# Values estimated by a neural network

Formula & Space group & Method & Static dielectric constant \\
\hline
ordered Ga1.75Al0.25O3 & R-3 & ML-DFT (r2SCAN) & 13 \\
Li3NbO4 & Pmn21 & ML-r²SCANh & 6.2 \\
C4H6CoO6 & P21/c & ML-r²SCAN+U and HSE06 & 4.4 \\
Cs2MnCdNiF9 & P3221 & ML-r²SCAN+U and HSE06 & 7 \\
BeSiP2 & I-42d & ML-DFT (r2SCAN) & 10 \\
Ba2Sr2Ti3InGaF18 & P-1 & ML-r²SCAN+rVV10 and HSE06 & 13 \\
SeS (selenium monosulfide) & Pnma & ML-r²SCAN and r²SCAN+rVV10 & 7 \\
Ba4Ca3F14 (barium calcium fluoride) & P-62m & ML-DFT (r2SCAN) & 10 \\
Rb2UO4 & Pbam & ML-DFT (r2SCAN) & 10 \\
K2MnSe2 (potassium manganese selenide) & Ibam & ML-r²SCAN+rVV10 and HSE06 & 7 \\
V2Cu2ThS5 (vanadium copper thorium sulfide) & C2/m & ML-r²SCAN and r²SCAN+rVV10 & 17 \\
AgGaTiSiO6 & P1 & ML-DFT (r2SCAN) & 10 \\
SrCo2Nb2O8 (strontium cobalt niobium oxide) & I41/acd & ML-r²SCAN+U and HSE06 & 14 \\
TaV2CrO9 & I222 & ML-r²SCAN+U and HSE06 & 14 \\
CaLa2ZrO6 (calcium lanthanum zirconium oxide) & R3 & ML-DFT (r2SCAN) & 22 \\
Ti6Be2Sb2Se16O3 & C2/m & ML-PBEsol+U & 31 \\
Hf2TiO6 (hafnium titanium oxide) & P4222 & ML-r²SCAN+U+rVV10, with HSE06's ε∞ & 27 \\
CaFe2O4-type BaHo2O4 & - & ML-DFT (r2SCAN) & 18 \\
LiAl2TaW2N6 & C2221 & ML-r²SCANh & 17 \\
ZnSiTa2O8 & Cmmm & ML-r²SCAN+U, with HSE06's ε∞ & 38 \\
CsK2BP2 & Pc & ML-r²SCAN and r²SCAN+rVV10 & 8 \\
β-lithium vanadium oxyphosphate & - & ML-r²SCAN+U and HSE06 & 10 \\
NdGaO3 (NGO) & Pm-3m & ML-DFT (r2SCAN) & 70 \\
C10H6N2S2 & Pmm2 & ML-r²SCAN+U+rVV10 and HSE06 & 4.1 \\
Zn3InAlO6 & R3m & ML-DFT (r2SCAN) & 9 \\
MgPaBr6 (magnesium protactinium bromide) & C2/m & ML-r²SCAN and r²SCAN+rVV10 & 7 \\
HoY3O6 & C2 & ML-r²SCAN and HSE06 & 12 \\
Ca2Mg2Be2AlInTe8 & R3 & ML-r²SCAN and r²SCAN+rVV10 & 14 \\
C19H16ClNO3 & P21 & ML-r²SCAN and r²SCAN+rVV10 & 3.9 \\
Ca2PaTe4 (calcium protactinium telluride) & Pnma & ML-r²SCAN+U & 15 \\
Ni3FeSi2O8 & Pm & ML-r²SCAN+U, with HSE06's ε∞ & 8 \\
Mg21TiZn8O31 (magnesium titanium zinc oxide) & P1 & ML-DFT (r2SCAN) & 11 \\